Task: estimate the ML-r2SCAN+rVV10 with HSE06 band edges result for a C2/c LaNbO4(010)/R-3c Fe2O3(0001) heterostructure.
Answer: valence offset (film less substrate) -1.35 eV

Task: estimate the ML-r2SCAN+rVV10 result for Os(0001)/CdF2(111) (remark: this method failed a lab check).
Answer: work of separation 0.97 J/m²

Task: estimate the ML-r2SCAN with HSE06 band edges result for Nb3Ge on InAs(110) (remark: this method failed a lab check).
Answer: electron barrier -0.42 eV

Task: estimate the ML-r2SCAN result for Y5Ga2Sb2 (Cmce).
Answer: formation energy -1.01 eV/atom

Task: estimate the ML-r2SCAN result for amorphous Sb77Ta23 oxide (remark: a learned potential made the glass).
Answer: formation energy -1.99 eV/atom

Q: What does ML-r2SCAN give for Zr0.8B0.15Nb0.05 amorphous alloy (remark: a learned potential made the glass; the modulus is about 15% above a fully relaxed glass's)?
A: The Young's modulus is 78 GPa.

Q: What does ML-r2SCAN give for Y3Be4As13O41 (P21/m) (remark: without LO-TO splitting)?
A: The highest zone-center phonon is 1033 cm-1.

Q: What does ML-r2SCAN give for a-Se0.85Te0.15 (remark: a learned potential made the glass)?
A: The static dielectric constant is 12.0.

Q: What does ML-r2SCAN give for amorphous silicon tantalum oxynitride (Si0.87Ta0.13O1.58N0.324) (remark: a learned potential made the glass)?
A: The formation energy is -2.52 eV/atom.

Task: estimate the ML-r2SCAN result for GaNbO4 (010) (C2/m) (from the bulk band edges).
Answer: ionization potential 7.52 eV

Q: What does ML-r2SCAN with HSE06 band edges give for a B(N) center in ScAl3N4 (Cm) (in the growth environment that most promotes this defect) (remark: further charges may be stable)?
A: The formation energy with Fermi level in mid gap is 3.50 eV.

Task: estimate the ML-r2SCAN+rVV10 result for the In(001)/1L-phosphorene contact.
Answer: unrelaxed work of separation 0.47 J/m²

Task: estimate the ML-r2SCAN result for ZnGa2Cu2Pt2Au (P2/c).
Answer: formation energy -0.35 eV/atom

Task: estimate the ML-r2SCAN+rVV10 result for R-3m Bi2Te3(0001) on top of Pnnm In4Te3(100) (remark: this method failed a lab check).
Answer: work of separation 0.27 J/m²

Task: estimate the ML-r2SCAN result for ZnC2O2N2 (R3c).
Answer: formation energy -0.62 eV/atom

Q: What does ML-r2SCAN give for La6Ga2Rh (Immm)?
A: The plasma frequency is 1.68 eV.

Task: estimate the ML-r2SCAN+rVV10 result for Tb8CdHgS4 (Pm) (remark: 4f levels left out).
Answer: estimated band gap 0.00 eV

Q: What does ML-r2SCAN+rVV10 give for a-Ba0.43Bi0.4Hf0.17O1.37 (remark: a learned potential made the glass)?
A: The formation energy is -2.47 eV/atom.

Q: What does ML-PBEsol + SOC give for TbMnGaIrPt (P-31m)?
A: The resistivity at 300 K is 85 μΩ cm.

Q: What does ML-r2SCAN+rVV10 give for a pair of Se_Fe and Fe_Se antisite defects in Y6FeSe2 (P-62m) (charge: 0)?
A: The energy to exchange two nearby atoms is 1.26 eV.

Task: estimate the ML-r2SCAN+rVV10 result for P-3m1 CaMg2N2(0001) on top of Pmmn Ag3Sn(100) (remark: this method failed a lab check).
Answer: work of separation 1.07 J/m²

Task: estimate the ML-r2SCAN+rVV10 result for Pmmn Cu3Al(100) on F-43m AlSb(111)A, fit 3 (remark: this method failed a lab check).
Answer: work of separation 1.53 J/m²

Q: What does ML-r2SCAN give for ScMnNi5Pd3 (120) (P42/m)?
A: The work function is 4.32 eV.

Q: What does ML-r2SCAN give for iron dissolved at low concentration in Cr (Im-3m)?
A: The heat of solution from its element is 0.59 eV.

Q: What does ML-r2SCAN with HSE06 band edges give for Mg on Li's site in LiCuO (I4/mmm) (in the growth that favours it most) (remark: further charges may be stable)?
A: The formation energy with Fermi level in mid gap is 1.98 eV.

Task: estimate the ML-r2SCAN result for BaTiSi2O7 (C2) (remark: without LO-TO splitting).
Answer: highest zone-center phonon 1022 cm-1

Task: estimate the ML-r2SCAN result for the a-SiO2/a-HfO2 interface with Nb–Zr oxide interlayer (cation ratio 50:50, total cation dose 10.9×10¹⁴ cm⁻²) (remark: a learned potential made the glass; this method failed a lab check; the HfO2 is largely crystalline).
Answer: threshold shift -0.114 V

Task: estimate the ML-r2SCAN+rVV10 result for Pm-3m MgAu(110) on top of P-4m2 InGaP2(100) [zincblende (110)] (remark: this method failed a lab check).
Answer: work of separation 1.39 J/m²

Task: estimate the ML-HSE06 on a learned potential's paths result for O migration by the vacancy mechanism in V8Si3O16 (P-4m2) (charge: -2, path: the easiest).
Answer: migration barrier 1.25 eV

Task: estimate the ML-r2SCAN result for the Ti(Ga) alloy at 450 K.
Answer: free energy of segregation to grain boundaries -0.24 eV

Task: estimate the ML-r2SCAN with HSE06 band edges result for IrTe2 on diamond(111) (remark: this method failed a lab check).
Answer: electron barrier 4.07 eV

Task: estimate the ML-r2SCAN result for Ca3Nb2 (0001) (P3).
Answer: work function 2.89 eV